Machine-learned estimates follow: all values approximate what the named method would give, and none is a calculation or measurement. Some random noise has been added.

For a system consisting of one ruthenium atom in an interstitial position attached to a cluster of one B substituted next to a vacancy in diamond-cubic Ge, the ML-predicted HSE06 interstitial detachment energy (cost of moving the added interstitial far from the cluster, all species neutral) is 4.31 eV.
ML-predicted HSE06 puts the binding energy Eb (neutral pair from neutral constituents, energy released on pairing) for the Ag-O pair (Ag_Ge–O_Si) in zinc-blende SiGe (an ordered alloy) at 1.73 eV.
In the ML-predicted HSE06 description of the Cd_{Ge}-Te_{Ge} complex in germanium (Ge), the binding energy for neutral pair from neutral constituents (isolated defects minus complex) is 2.2 eV.
The value we adopt for the ML-predicted HSE06 overall cluster binding energy (all species neutral, positive when more stable than the fully separated parts) of a single SeN3V defect in silicon-I is 10.42 eV.
With the ML-predicted HSE06 functional, the binding energy (positive if they attract) (between neutral defects) for the C–Li complex (C(Ge)–Li(i)) in zincblende SiGe (ordered alloy) works out to 0.6 eV.
According to ML-predicted HSE06, the incremental binding energy (separate cluster and interstitial minus the combined complex, all neutral) for a vacancy decorated with four N on adjacent substitutional sites in diamond-cubic Ge with an extra hafnium atom between lattice sites attached equals 3.49 eV.
With exchange and correlation described by ML-predicted HSE06, the binding energy (positive if they attract) (between neutral defects) for a Cr_i-O_i pair in elemental silicon-I is about 0.6 eV.
Note on C at an interstitial site paired with Au substituting for Si in zincblende SiGe (#216, an ordered alloy): Eb (neutral defects, isolated defects minus complex) with ML-predicted HSE06 is 0.8 eV.
This section concerns a complex of one vacancy and one C on adjoining lattice sites in diamond cubic Si after capturing an extra aluminum atom between lattice sites, whose attachment energy (one extra neutral interstitial joining a neutral cluster, positive if bound) in ML-predicted HSE06 is about 6.6 eV.
